Surrogate-model predictions for known or invented materials (not first-principles results):

We ran ML-r²SCAN on HfSnO₄ in No. 18 and found that its largest energy harvesting figure of merit e_31,f²/ε is 0.27 GPa.